compound & symmetry & functional & bulk modulus [GPa] \\
\hline
orthorhombic Sc$_4$MnIn$_3$ & Pmmm & ML-r2SCAN & 70 \\
tetragonal Y$_4$HgS$_3$ & I4/mmm & ML-r2SCAN+rVV10 & 86 \\